orthorhombic TaMo2Pd3Pt2 (Pmmm) by ML-r²SCAN -> bulk over shear modulus 2.19
tetragonal Rh6NiPt (P4/mmm) by ML-r²SCAN -> bulk over shear modulus 1.98
tetragonal Fe2CuPd (P4/mmm) by ML-r²SCAN -> bulk over shear modulus 2.69
RuAu2Ge3 (P4/mmm) by ML-r²SCAN -> bulk over shear modulus 4.52
cubic Ca3Al2Si3O12 (Ia-3d) by ML-r²SCAN -> bulk over shear modulus 1.60
Dy3Ag2Al2 (P31m) by ML-r²SCAN -> bulk over shear modulus 2.14
monoclinic Ir4RuS7O (P2/c) by ML-r²SCAN -> bulk over shear modulus 1.99
Cu2ZrO4 (I41/a) by ML-r²SCAN -> bulk over shear modulus 2.42
trigonal LaMnSbO6 (P-31c) by ML-r²SCAN -> bulk over shear modulus 2.43
orthorhombic Zr9Al10Pd2Rh3Se (C222) by ML-r²SCAN -> bulk over shear modulus 1.90
hexagonal U6CoSb2 (P-62m) by ML-r²SCAN -> bulk over shear modulus 2.11
tetragonal Hf3As (I-4) by ML-r²SCAN -> bulk over shear modulus 1.96
Y2Al15Ga3CoMo3 (P-6m2) by ML-r²SCAN -> bulk over shear modulus 1.49
Nb3GaIr2 (P4/mmm) by ML-r²SCAN -> bulk over shear modulus 2.42
rhombohedral CaIr3 (R-3m) by ML-r²SCAN -> bulk over shear modulus 3.31
tetragonal Mn3Pd7B2 (I4/mmm) by ML-r²SCAN -> bulk over shear modulus 2.67
Ti3MnBO7 (P3m1) by ML-r²SCAN -> bulk over shear modulus 2.57
tetragonal ScTiRhRu (P4mm) by ML-r²SCAN -> bulk over shear modulus 2.15
tetragonal Zr4CuGe (I422) by ML-r²SCAN -> bulk over shear modulus 3.17
orthorhombic In2Pd3Pt13Rh2 (Imma) by ML-r²SCAN -> bulk over shear modulus 3.26
trigonal Rh3Ta2Ge (P-3m1) by ML-r²SCAN -> bulk over shear modulus 5.21
trigonal Br7P10I (P-31m) by ML-r²SCAN -> bulk over shear modulus 1.70
triclinic Ag32SbO16N15S8 (P1) by ML-r²SCAN -> bulk over shear modulus 5.48
tetragonal TiMoN6 (P4/mmm) by ML-r²SCAN -> bulk over shear modulus 2.23